Estimates for ideal, clean interfaces

crystal	functional	remark	ideal work of separation [J m⁻²]
cubic PtSn₂(111)/tetragonal AlGaAs₂(001) [zincblende (100)]	ML-predicted r2SCAN+rVV10	this method failed a lab check: work of separation	1.03
cubic Pb(100)/tetragonal Nb₅Ge₃(211)	ML-predicted r2SCAN+rVV10	-	1.91
cubic HfW₂(100)/cubic LuMg(100)	ML-predicted r2SCAN+rVV10	-	3.85
orthorhombic Nb₂C(100)/cubic BN(110)	ML-predicted r2SCAN+rVV10	this method failed a lab check: work of separation	2.18
cubic LaMg(100)/tetragonal BaTe₃(001)	ML-predicted r2SCAN+rVV10	this method failed a lab check: work of separation	2.51
monoclinic In₂Si₂O₇(010)/cubic RbBr(100)	ML-predicted r2SCAN+rVV10	-	0.8
Os(0001) on B2O3(01−11) (trigonal boria structure)	ML-predicted r2SCAN+rVV10	this method failed a lab check: a work of adhesion's change between two substrates	0.53
tetragonal ZnIn₂Te₄(100)/cubic FeSi(100)	ML-predicted r2SCAN+rVV10	-	1.08